crystal, symmetry, case, theory, remark, result
Fm3̄m Cu(100)/P4̄m2 AlInP₂(100) [zincblende (110)] stack, -, -, ML-r2SCAN+rVV10, this method failed a lab check, work per unit area to separate the interface into two free surfaces 1.94 J m⁻²
Li₃ScRh₂O₆(001) slab, #12, from the bulk band edges, ML-HSE06 hybrid DFT, -, valence band maximum below the vacuum level 3.68 eV